Estimated by a model fitted to DFT

crystal  symmetry  case  method  result
beta-silicon carbide  -  C<sub>Si</sub>–Sn<sub>Si</sub> center  estimated DFT-HSE06  pair binding energy (C<sub>Si</sub><sup>×</sup> + Sn<sub>Si</sub><sup>×</sup> ⇌ (C<sub>Si</sub>-Sn<sub>Si</sub>)<sup>×</sup>, positive if bound) 0.16 eV
monoclinic HfO2  P21/c  Mg on Hf's site next to interstitial Be  estimated DFT-HSE06  pair binding energy (Mg<sub>Hf</sub>′′ + Be<sub>i</sub><sup>••</sup> ⇌ (Mg<sub>Hf</sub>-Be<sub>i</sub>)<sup>×</sup>, positive if bound) 1.91 eV
diamond cubic silicon  -  F<sub>i</sub>–Na<sub>i</sub> center  estimated DFT-HSE06  pair binding energy (neutral defects, positive if bound) 1.5 eV
α-aluminum oxide  -  Ni<sub>Al</sub>–Si<sub>O</sub> center  estimated DFT-HSE06  pair binding energy (Ni<sub>Al</sub>′ + Si<sub>O</sub><sup>••••</sup> ⇌ (Ni<sub>Al</sub>-Si<sub>O</sub>)<sup>•••</sup>, positive if bound) 4.13 eV